Estimated by a model fitted to DFT

Crystal	Theory	Remark	W_sep [J/m2]
trigonal HfTe2(0001) deposited on rhombohedral MoB2(10-14)	ML-predicted r2SCAN+rVV10	-	0.7
P4/mmm CuAu(110) on Fm-3m NdSe(100)	ML-predicted r2SCAN+rVV10	-	1.8
rhombohedral Ti2O3(01-12) deposited on ferroelectric orthorhombic HfO2(210)	ML-predicted r2SCAN+rVV10	this method failed a lab check: work of separation	2.3
Imm2 Cu2GeTe3(010) on Pmc21 ScAlN2(010) [wurtzite (10-10)]	ML-predicted r2SCAN+rVV10	this method failed a lab check: work of separation	1.2
rhombohedral CsICl2(10-11) deposited on tetragonal LiOH(001)	ML-predicted r2SCAN+rVV10	-	0.2
hexagonal TaSi2(0001) deposited on fcc Pd(111)	ML-predicted r2SCAN+rVV10	-	5.1
P63/mmc TaS2(0001) on Fm-3m Rb2O(100)	ML-predicted r2SCAN+rVV10	this method failed a lab check: work of separation	0.7
P4/mmm NbIr(100) on Pm-3m Sr3BiN(110)	ML-predicted r2SCAN+rVV10	this method failed a lab check: work of separation	1.8
Pa-3 PdAs2(100) on Pnnm PtGe2(110)	ML-predicted r2SCAN+rVV10	-	1.4
Pb(111) on top of polar orthorhombic hafnia-structured HfO2(100)	ML-predicted r2SCAN+rVV10	this method failed a lab check: a work of adhesion's change between two substrates	0.5
P42/mnm RuO2(100) on P-3m1 Ag2F(01-11)	ML-predicted r2SCAN+rVV10	-	1.3
Pm-3m YbIn(110) on Fd-3m ZrW2(110)	ML-predicted r2SCAN+rVV10	-	3.2
anti-Ruddlesden-Popper Ca4P2O(001) deposited on orthorhombic Te2SO7(010)	ML-predicted r2SCAN+rVV10	-	0.3
R-3m Ba3As2O8(0001) on R-3m Cs2O(0001)	ML-predicted r2SCAN+rVV10	-	0.3
Sn(100) on B-ended MgB2(10−14) (aluminium diboride structure)	ML-predicted r2SCAN+rVV10	this method has passed no lab check, and failed one on pairs that react	1.3
Os(0001) on top of Ta-terminated ε-TaN-structured TaN(0001)	ML-predicted r2SCAN+rVV10	this method has passed no lab check, and failed one on pairs that react	6.6